Estimated by a model fitted to DFT

According to ML-r2SCAN+rVV10, PtSn2(111) on a NbAs(001) substrate has a work of separation of 2.69 J/m². At the ML-r2SCAN+rVV10 level, FeRh(110) on a ZnPtF6(12-32) substrate (remark: this method failed a lab check: work of separation) shows a work of separation of 2.62 J/m². At the ML-r2SCAN+rVV10 level, Pm-3m SmRh(110) on R-3 Pd20Te7(11-20) shows a work of separation of 2.65 J/m². At the ML-r2SCAN+rVV10 level, RbO(011) on an AlPO4(10-10) substrate shows a work of separation of 0.63 J/m². According to ML-r2SCAN+rVV10, Li(110) on a MoGe2(100) substrate has a work of separation of 2.08 J/m². At the ML-r2SCAN+rVV10 level, YSi(010) on a TiO2(101) (I41/amd) substrate (remark: this method failed a lab check: work of separation) shows a work of separation of 1.71 J/m². According to ML-r2SCAN+rVV10, TaAs(103) on a Zr2InN(10-10) substrate has a work of separation of 1.82 J/m². According to ML-r2SCAN+rVV10, Ho(10-10) on an Al(110) substrate has a work of separation of 2.69 J/m².